Surrogate-model predictions

formula & method & remark & ideal work of separation [J/m^2] \\
\hline
MoP (10$\bar{1}$1) on Rh$_{2}$O$_{3}$ (010) & surrogate r2SCAN+rVV10 & this method failed a lab check: work of separation & 3.27 \\
CoSi$_{2}$ (111) on SrZnO$_{2}$ (101) & surrogate r2SCAN+rVV10 & this method failed a lab check: work of separation & 1.29 \\
Cs$_{2}$PbCl$_{6}$ (111) on Rb$_{2}$O (111) & surrogate r2SCAN+rVV10 & - & 0.84 \\
Ni$_{3}$C (01$\bar{1}$2) on MnSb (10$\bar{1}$1) & surrogate r2SCAN+rVV10 & - & 3.08 \\